Surrogate-model predictions

Formula, Symmetry, System, Method, Remark, Result
ZrO2, -, "diffusing Zn interstitials [+2], monoclinic", ML-estimated r2SCAN, -, long-range migration barrier 2.15 eV
silicon, -, single P atom replacing Si and one Si atom in an interstitial position side by side, surrogate HSE06, shallow levels aren't counted, transition level above valence band (+3/+1) 0.03 eV
InGaZnO4, P2/m, "In_Zn-Mn_i pair, an ordered alloy", ML-HSE06, -, stabilization energy of the pair in In_Zn(+1) + Mn_i(+1) → In_Zn–Mn_i(+2) -0.39 eV
monoclinic HfO2, -, "selenium replacing an oxygen atom next to an extra, interstitial fluorine atom", ML-estimated HSE06, -, binding energy (positive if they attract) (Se_O(0) + F_i(-1) → Se_O–F_i(-1)) 0.52 eV
wurtzite AlN, -, Ge_Al-Re_Al pair, surrogate HSE06, shallow levels aren't counted, "+2/+1 level, VBM-referenced 2.78 eV"
zinc-blende ZnSe, -, P_int in charge state +5, surrogate r2SCAN, -, hopping barrier for long-range diffusion 2.2 eV
germanium, -, Zn substituting for Ge next to a V_Ge vacancy, estimated HSE06, shallow levels aren't counted, 0/-1 thermodynamic level (from VBM) 0.06 eV
diamond, -, complex of B substituting for C and Ga on the C site, estimated HSE06, shallow levels aren't counted, thermodynamic -1/-2 level above the valence band 3.95 eV